ML estimates for real and hypothetical materials (not first-principles results)

We ran ML-r²SCAN on In2 O6 Sr1 Ti1 [No. 116] and found that its static k value is 23.6.
When Ba2 O6 Ta1 Tb1 [No. 225] is calculated with ML-r²SCAN, the mh* is 2.23 m_e.
We ran ML-r²SCAN+rVV10 on Cl6 Mn1 Rb1 Sc1 [No. 163] and found that its formation energy is -2.20 eV/atom.
When amorphous Mg47Sb25Al22Sc6 oxynitride with 28% N is calculated with ML-HSE06 (remark: a learned potential made the glass), the predicted band gap including tail states is 3.23 eV.
We ran ML-r²SCAN on TiCo2Zn [P31m] and found that its plasma energy ħω_p is 2.60 eV.
We ran ML-r²SCAN on amorphous Ge84W8Zn8 oxide (remark: a learned potential made the glass) and found that its static relative permittivity is 6.48.
We ran ML-r²SCAN+rVV10 with HSE06 band edges on the TiB(001) (Pnma)/B6P(01-12) (R-3m) contact (remark: this method failed a lab check) and found that its electron barrier height is 1.20 eV.
We ran an ML model of the study of adsorption in HSE06+D4 (starting from r²SCAN's structures) on the (111) surface plane of fcc Au and found that its E_ads of CO (HSE06+D4) is -0.38 eV.